Estimated by a model fitted to DFT

At the surrogate HSE06 level, a complex of a Sc dopant on a Zr site and a Se dopant on an O site (ScZr–SeO) in m-ZrO2 (remark: shallow levels aren't counted) shows a transition level above valence band (+1/-1) of 2.01 eV.
According to ML-predicted HSE06, As on O's site next to Te on O's site in α-quartz GeO2 (P3121) has a binding energy (positive if they attract) (As_O(0) + Te_O(0) → As_O–Te_O(0)) of 0.92 eV.
According to estimated HSE06, K on Ge's site next to P on Ge's site in diamond-cubic Ge (Fd-3m) (remark: shallow levels aren't counted) has a transition level above valence band (+1/0) of 0.04 eV.
According to estimated HSE06, a complex of an Al dopant on a Ti site and a Zr dopant on a Ti site (AlTi–ZrTi) in anatase (TiO2) has a binding energy (positive if they attract) (Al_Ti(0) + Zr_Ti(0) → Al_Ti–Zr_Ti(0)) of 0.03 eV.
At the ML-HSE06 level, a complex of a C dopant on an O site and the Ga vacancy (CO–VGa) in monoclinic Ga2O3 shows a binding energy (positive if they attract) (C_O(+2) + v_Ga(-3) → C_O–v_Ga(-1)) of 3.88 eV.
According to estimated HSE06, a complex of a W dopant on a Mo site and an interstitial K atom (W_{Mo}–K_{i}) in 2H-MoS2 (P63/mmc, No. 194) has a binding energy (positive if they attract) (Fermi level at mid-gap) of -0.07 eV.
According to surrogate HSE06, a complex of a Ca dopant on a Ga site and the Zn vacancy (CaGa–VZn) in InGaZnO4 (P2/m, No. 10) (chemically ordered alloy) (remark: shallow levels aren't counted) has a transition level above valence band (0/-2) of 1.73 eV.
At the ML-HSE06 level, a complex of a Sn dopant on a Si site and the Si vacancy (SnSi–VSi) in β-Si3N4 (P63/m, No. 176) (remark: shallow levels aren't counted) shows a transition level above valence band (+1/0) of 0.38 eV.
According to surrogate HSE06, a complex of Bi at a substitutional site and Ta at a substitutional site (BiSi–TaSi) in Si has a binding energy (positive if they attract) (Bi_Si(0) + Ta_Si(0) → Bi_Si–Ta_Si(0)) of 0.53 eV.
At the ML-estimated HSE06 level, a complex of a Cl dopant on a C site and a N dopant on a C site (ClC–NC) in 4H-SiC shows a binding energy (positive if they attract) (between neutral defects) of 1.12 eV.
At the ML-predicted HSE06 level, a complex of a N antisite on the O site and an interstitial Be atom (N_{O}–Be_{i}) in sinoite (Si2N2O) shows a binding energy (positive if they attract) (N_O(-1) + Be_i(0) → N_O–Be_i(-1)) of 0.56 eV.
At the ML-estimated HSE06 level, a complex of a C dopant on an Y site and a F dopant on an O site (CY–FO) in cubic Y2O3 (Ia-3, No. 206) shows a binding energy (positive if they attract) (between neutral defects) of 2.63 eV.